crystal & theory & remark & EWF [eV] \\
\hline
largely disordered PbTi deposited on a-ZrO$_2$ & ML-r2SCAN meta-GGA & a learned potential made the glass; this method failed a lab check & 3.74 \\